Estimates for ideal, clean interfaces

{"formula": "FeNi₃(111) [Pm3̄m] with a LiPd(101̄0) [P6̄m2] overlayer", "xc": "ML-predicted r²SCAN+rVV10", "work per unit area to separate the interface into two free surfaces [J m⁻²]": 3.43}